Values estimated by a neural network.

Compound  Space group  Case  Theory  Result
Y₈RuPd₂  #137  neutral missing Pd atom (VPd), Pd-rich  ML-r2SCAN meta-GGA  formation energy 2.41 eV
RhBO3  R-3c  (10-14) surface  ML-r²SCAN+rVV10  ionization potential 6.34 eV